Within ML-r2SCAN with HSE06 band edges, silicon substituting for nitrogen in Ba₂VN₃ (space group C2/c) (growth conditions giving the lowest defect formation energy) (remark: further charges may be stable) is found to have a ΔE_f(q = +2) with the Fermi energy at the VBM of 0.78 eV.